Neural-network predictions for real and hypothetical materials (not first-principles results)

1. La2HgAg5 (Cmmm): ML-r2SCAN+rVV10 minimum unscreened plasma energy over polarizations 3.16 eV
2. Pd8RhBi2 (C2/c): ML-DFT (r2SCAN) minimum unscreened plasma energy over polarizations 2.88 eV
3. BaCu4Ga4 (I4/m): ML-DFT (r2SCAN) minimum unscreened plasma energy over polarizations 2.65 eV
4. UFe2As2 (P-3m1): ML-DFT (r2SCAN) minimum unscreened plasma energy over polarizations 1.79 eV
5. Nb3CrZn2C (Fd-3m): ML-DFT (r2SCAN) minimum unscreened plasma energy over polarizations 1.90 eV
6. La5HfAl3Pd2Pt9 (P4/mmm): ML-DFT (r2SCAN) minimum unscreened plasma energy over polarizations 2.40 eV
7. BaRhSb (P63/mmc): ML-r2SCAN+rVV10 minimum unscreened plasma energy over polarizations 1.51 eV
8. Ga2AlScO (P4/mmm): ML-r2SCAN+rVV10 minimum unscreened plasma energy over polarizations 4.73 eV